Estimates from a network trained on simulations for possibly hypothetical materials (not first-principles results)

Task: estimate the ML-r²SCAN result for Ba7SrY7Zn28Au5 (space group Pm).
Answer: bare plasma frequency ωpl 2.34 eV

Task: estimate the ML-r²SCAN+rVV10 result for Fr2OsCl5F (space group #107).
Answer: effective mass (holes) 4.7 m₀

Task: estimate the ML-r²SCAN+U result for AlKNbO6 (space group #102).
Answer: electron effective mass 6.5 m₀

Q: What does ML-HSE give for Li_Sr in SrHg2O2Cl2 (space group #14) (remark: further charges may be stable)?
A: The (0/−1) level relative to the valence band maximum is 0.63 eV.